Machine-learning estimates for possibly hypothetical materials (not first-principles results):

ZrO2 with a crystalline MgNb metal gate by ML-r2SCAN (remark: a learned potential made the glass) => unrelaxed work of adhesion 2.91 J/m^2